Properties predicted by machine learning

an ML model of a dielectric-dependent hybrid with spin–orbit coupling run on NaTa0.75Sb0.25O3/PbTi0.25Ge0.75O3 heterojunction, coherently strained to (001)-oriented SrTiO3 (remark: this method failed a lab check) finished: barrier height for holes going from NaTa0.75Sb0.25O3 to PbTi0.25Ge0.75O3 = -1.47 eV
an ML model of a dielectric-dependent hybrid with spin–orbit coupling run on Ba0.5Sr0.5ZrO3/Ba0.5Sr0.5Zr0.75Sn0.25O3 on Ba0.5Sr0.5TiO3(001) (remark: this method failed a lab check) finished: barrier height for holes going from Ba0.5Sr0.5ZrO3 to Ba0.5Sr0.5Zr0.75Sn0.25O3 = 0.13 eV
an ML model of a dielectric-dependent hybrid with spin–orbit coupling run on β-(Al0.25Ga0.75)2O3/β-Al1.25In0.5Ga0.25O3 heterojunction, coherently strained to (−201)-oriented β-AlIn0.25Ga0.75O3 (remark: this method failed a lab check) finished: barrier height for holes going from β-Al0.5Ga1.5O3 to β-Al1.25In0.5Ga0.25O3 = -0.15 eV
an ML model of a dielectric-dependent hybrid with spin–orbit coupling run on SrHfO3/AgTaO3 heterojunction, coherently strained to (001)-oriented BiInO3 (remark: this method failed a lab check) finished: barrier height for holes going from SrHfO3 to AgTaO3 = -0.98 eV
an ML model of a dielectric-dependent hybrid with spin–orbit coupling run on β-Ga2O3/β-(Al0.75Ga0.25)2O3 heterojunction, coherently strained to (001)-oriented β-Ga2O3 (remark: this method failed a lab check) finished: barrier height for holes going from β-Ga2O3 to β-Al1.5Ga0.5O3 = 0.28 eV
an ML model of a dielectric-dependent hybrid with spin–orbit coupling run on β-Al0.75In0.5Ga0.75O3/β-AlGaO3 heterojunction, coherently strained to (−201)-oriented β-Al0.5Ga1.5O3 (remark: this method failed a lab check) finished: barrier height for holes going from β-Al0.75In0.5Ga0.75O3 to β-AlGaO3 = 0.55 eV
an ML model of a dielectric-dependent hybrid with spin–orbit coupling run on AgNbO3/KTaO3 heterojunction, coherently strained to (001)-oriented SrTiO3 (remark: this method failed a lab check) finished: barrier height for holes going from AgNbO3 to KTaO3 = 1.06 eV
an ML model of a dielectric-dependent hybrid with spin–orbit coupling run on YScO3/NaTa0.75Nb0.25O3 heterojunction, coherently strained to (001)-oriented BaHf0.25Ti0.75O3 (remark: this method failed a lab check) finished: barrier height for holes going from YScO3 to NaTa0.75Nb0.25O3 = -0.07 eV
an ML model of a dielectric-dependent hybrid with spin–orbit coupling run on LaYO3/SrSnO3 heterojunction, coherently strained to (001)-oriented NdScO3 (remark: this method failed a lab check) finished: barrier height for holes going from LaYO3 to SrSnO3 = 0.71 eV
an ML model of a dielectric-dependent hybrid with spin–orbit coupling run on La0.5Bi0.5ScO3/SrSnO3 heterojunction, coherently strained to (001)-oriented BaTiO3 (remark: this method failed a lab check) finished: barrier height for holes going from La0.5Bi0.5ScO3 to SrSnO3 = 1.57 eV
an ML model of a dielectric-dependent hybrid with spin–orbit coupling run on β-(In0.125Ga0.875)2O3/β-(Al0.625Ga0.375)2O3 heterojunction, coherently strained to (010)-oriented β-In0.25Ga1.75O3 (remark: this method failed a lab check) finished: barrier height for holes going from β-In0.25Ga1.75O3 to β-Al1.25Ga0.75O3 = 0.01 eV
an ML model of a dielectric-dependent hybrid with spin–orbit coupling run on YInO3/BiScO3 on PrScO3(001) (remark: this method failed a lab check) finished: barrier height for holes going from YInO3 to BiScO3 = -0.64 eV
an ML model of a dielectric-dependent hybrid with spin–orbit coupling run on β-Ga2O3/β-(Al0.75Ga0.25)2O3 heterojunction, coherently strained to (−201)-oriented β-Ga2O3 (remark: this method failed a lab check) finished: barrier height for holes going from β-Ga2O3 to β-Al1.5Ga0.5O3 = 0.36 eV
an ML model of a dielectric-dependent hybrid with spin–orbit coupling run on BaTi0.5Ge0.5O3/LaScO3 heterojunction, coherently strained to (001)-oriented KTa0.25Nb0.75O3 (remark: this method failed a lab check) finished: barrier height for holes going from BaTi0.5Ge0.5O3 to LaScO3 = 0.05 eV
an ML model of a dielectric-dependent hybrid with spin–orbit coupling run on β-Al1.25In0.5Ga0.25O3/β-Al1.5Ga0.5O3 on β-Ga2O3(010) (remark: this method failed a lab check) finished: barrier height for holes going from β-Al1.25In0.5Ga0.25O3 to β-Al1.5Ga0.5O3 = -0.02 eV
an ML model of a dielectric-dependent hybrid with spin–orbit coupling run on BaZrO3/KTaO3 on SrSnO3(001) (remark: this method failed a lab check) finished: barrier height for holes going from BaZrO3 to KTaO3 = -0.25 eV
an ML model of a dielectric-dependent hybrid with spin–orbit coupling run on PbTiO3/Ba0.5Pb0.5TiO3 on SrTiO3(001) (remark: this method failed a lab check) finished: barrier height for holes going from PbTiO3 to Ba0.5Pb0.5TiO3 = 0.13 eV
an ML model of a dielectric-dependent hybrid with spin–orbit coupling run on SrZr0.25Sn0.75O3/KNbO3 heterojunction, coherently strained to (001)-oriented Ba0.5Ca0.5Hf0.75Ge0.25O3 (remark: this method failed a lab check) finished: barrier height for holes going from SrZr0.25Sn0.75O3 to KNbO3 = -0.73 eV
an ML model of a dielectric-dependent hybrid with spin–orbit coupling run on β-(Al0.625Ga0.375)2O3/β-(Al0.75Ga0.25)2O3 heterojunction, coherently strained to (−201)-oriented β-Al0.25Ga1.75O3 (remark: this method failed a lab check) finished: barrier height for holes going from β-Al1.25Ga0.75O3 to β-Al1.5Ga0.5O3 = 0.09 eV
an ML model of a dielectric-dependent hybrid with spin–orbit coupling run on β-Ga2O3/β-AlGaO3 on β-AlIn0.5Ga0.5O3(−201) (remark: this method failed a lab check) finished: barrier height for holes going from β-Ga2O3 to β-AlGaO3 = 0.16 eV
an ML model of a dielectric-dependent hybrid with spin–orbit coupling run on β-(In0.25Ga0.75)2O3/β-(Al0.375Ga0.625)2O3 heterojunction, coherently strained to (001)-oriented β-Al0.75In0.25GaO3 (remark: this method failed a lab check) finished: barrier height for holes going from β-In0.5Ga1.5O3 to β-Al0.75Ga1.25O3 = 0.18 eV
an ML model of a dielectric-dependent hybrid with spin–orbit coupling run on BaHf0.75Ti0.25O3/CaSnO3 heterojunction, coherently strained to (001)-oriented KNb0.75Sb0.25O3 (remark: this method failed a lab check) finished: barrier height for holes going from BaHf0.75Ti0.25O3 to CaSnO3 = 0.54 eV
an ML model of a dielectric-dependent hybrid with spin–orbit coupling run on SrSnO3/BaZrO3 heterojunction, coherently strained to (001)-oriented BaZr0.5Sn0.5O3 (remark: this method failed a lab check) finished: barrier height for holes going from SrSnO3 to BaZrO3 = -0.22 eV
an ML model of a dielectric-dependent hybrid with spin–orbit coupling run on BaHf0.25Ti0.75O3/SrTiO3 heterojunction, coherently strained to (001)-oriented KNbO3 (remark: this method failed a lab check) finished: barrier height for holes going from BaHf0.25Ti0.75O3 to SrTiO3 = -0.27 eV